{"formula": "(10-10)-oriented Ba1 O1 surface", "sg": "P63/m", "case": "from the bulk band edges", "xc": "ML-r2SCAN", "ionization energy [eV]": 3.00}
{"formula": "Th3Ni4Sb4", "sg": "I-42m", "xc": "ML-r2SCAN", "remark": "without LO-TO splitting", "highest Γ-point phonon frequency [cm⁻¹]": 205}